formula, space group, system, functional, IP [eV]
orthorhombic Ru2Sn3 (0 1 0), -, from the bulk band edges, ML-DFT-HSE06, 4.4
Ca3VN3 (0 1 0), Cmcm, from the bulk band edges, ML-DFT-r2SCAN, 2.3
Ag3AsS3, C2/c, "(110) surface, from the bulk band edges", ML-r²SCAN+rVV10, 5.6
HgCd2SeS2 (1110), I-4m2, from the bulk band edges, ML-DFT-HSE06, 6.3
SiSe2 (1 0 0), I-43m, from the bulk band edges, ML-r²SCAN+rVV10, 6.6
CuMn2GaTe4 (0 0 1), I-42m, from the bulk band edges, ML-r²SCAN+rVV10, 5.9
Ti7Ge3O20 (2 0 1), Cmmm, from the bulk band edges, ML-DFT-HSE06, 8.3
ScGa7P8, F-43m, "(211) surface, from the bulk band edges", ML-DFT-HSE06, 5.5
Li2SO4, C2, "(201) surface, from the bulk band edges", ML-r²SCAN+rVV10, 7.5
PdS2Cl6 (1 0 1), P-1, from the bulk band edges, ML-DFT-HSE06, 7.4
CuFeCrO4, Imma, "(110) surface, from the bulk band edges", ML-r²SCAN+U, 5.2
Mn2Pd(SO4)2 (0 0 1), P-1, from the bulk band edges, ML-DFT-r2SCAN, 6.5
FrFeP2O7 (2 0 1), P2_1/c, from the bulk band edges, ML-r²SCAN+U, 7.3
Ga2O3 (2 1 0), Pna2_1, from the bulk band edges, ML-DFT-r2SCAN, 7.9
TlNbO4 (0 1 0), P2/c, from the bulk band edges, ML-DFT-HSE06, 7.8
C13H14Cl2Te2Pb (2 1 -1), P2_1/m, from the bulk band edges, ML-r²SCAN+rVV10, 5.5